# Predictions of a model fitted to DFT for materials that may not exist

We ran ML-r2SCAN on a monoclinic Lu2Mn2O7(110) slab (C2/m, No. 12) (from the bulk band edges) and found that its ionization energy is 6.4 eV.
When orthorhombic CdSnTe (Cmcm, No. 63) is calculated with ML-r2SCAN+rVV10, the shear modulus is 17 GPa.
When an orthorhombic SrYAgSe3(001) slab (Cmcm, No. 63) (from the bulk band edges) is calculated with ML-HSE06, the ionization energy is 5.3 eV.
When ReO3 on β-Ga2O3(100) is calculated with ML-r2SCAN with HSE06 band edges (remark: this method failed a lab check), the electron barrier is 2.2 eV.
When an oxygen monovacancy in monoclinic lithium pyrophosphate (Li4P2O7) (C2/c, No. 15) (under the most favorable growth conditions for the defect) is calculated with ML-r2SCAN with HSE06 band edges (remark: further charges may be stable), the formation energy with Fermi level in mid gap is 1.2 eV.
When orthorhombic AcZrVO6 (Pna2_1, No. 33) is calculated with ML-PBE0 (remark: without LO-TO splitting), the highest zone-center phonon is 861 cm⁻¹.
We ran ML-HSE06 on a learned potential's paths on migration of the boron interstitial in tetragonal B4Ni3O8 (I4/mmm, No. 139) (ion charge: 3, path: the easiest) and found that its migration barrier is 1.4 eV.
We ran ML-HSE06+SOC on an Al0.3125Ga0.6875P/AlSb heterostructure, (001) orientation, at the in-plane lattice constant of GaP (remark: this method failed a lab check) and found that its hole barrier from the first layer into the second is -1.5 eV.